{"compound": "Ca2Al2S5", "space_group": "Cmc21", "method": "ML-r2SCAN meta-GGA", "predicted band gap [eV]": 3.26}
{"compound": "Zn3S2(CS3)", "space_group": "Pmn21", "method": "ML-r2SCAN+rVV10", "predicted band gap [eV]": 2.12}
{"compound": "Ca2Zn(BO3)2", "space_group": "C2/m", "method": "ML-r2SCAN meta-GGA", "predicted band gap [eV]": 4.69}
{"compound": "SrMoS4", "space_group": "Pbcn", "method": "ML-r2SCAN+U", "predicted band gap [eV]": 1.50}
{"compound": "Li2Np2S7", "space_group": "Cm", "method": "ML-r2SCAN meta-GGA", "predicted band gap [eV]": 0.51}
{"compound": "Pd9Sn2Sb (palladium tin antimonide)", "space_group": "P4/mmm", "method": "ML-r2SCAN meta-GGA", "predicted band gap [eV]": 0.00}
{"compound": "Nb3O2Cl5", "space_group": "Pnnm", "method": "ML-r2SCAN meta-GGA", "predicted band gap [eV]": 1.02}
{"compound": "ZrTi2Be3CrSi4", "space_group": "Amm2", "method": "ML-r2SCAN meta-GGA", "predicted band gap [eV]": 0.00}